Estimates, from a fitted model

ML-estimated band gap [electron volts]:
K₃Dy₂Br₉, 4.69
BaHg(ClO3)4, 5.48
C₁₃.₆Si₂.₄H₁₄Cu₃O₁₂, 2.88
LiLaNb2O7, 3.60
Y3Ga0.25In0.75S6, 2.58
AgZn₂AlS₄, 3.25
AsAl₂Bi₆AgSe₁₁, 0.77
RbSmS1.94O0.06, 3.58
La₀.₀₁Gd₀.₉₉CsZnSe₃, 2.93
K₆Ta₃.₆Nb₀.₄O₂₅, 3.72
LiTiAs₂O₇, 3.51
Rb₂BaSiSe₄, 3.19
Zr3TiAlO7, 0.84
HgSb₂Pb₃SeS₈, 1.42
Ba₂TiGeO₆, 3.33
Sr₆Mn₃Sn₈S₁₈O₅, 2.23